## Al₂Pt₂Zn (211) [P4/mbm]
ML-r2SCAN results
adsorption energy of H by r2SCAN: -0.3 eV

## MgSSe (62.5% Se)/Al₀.₈₇₅Ga₀.₁₂₅As₀.₁₈₇₅Sb₀.₈₁₂₅ heterostructure (substrate: GaSb(001))
ML-HSE06 + spin-orbit coupling results
remark: this method failed a lab check
hole barrier from the first layer into the second: -2.1 eV

## Ca₃OSi [R3m]
ML-r2SCAN results
electronic permittivity: 13

## As₅Ga₃Ge₃K₂ [P2₁2₁2₁], arsenic-site vacancy (V_As)
ML-r2SCAN+rVV10 with HSE06 band edges results
remark: further charges may be stable
transition level above valence band (+1/0): 0.3 eV